Formula & Symmetry & Method & Formation energy [eV per atom] \\
\hline
Y4RuAu & C2/c & ML-r²SCAN & -0.48 \\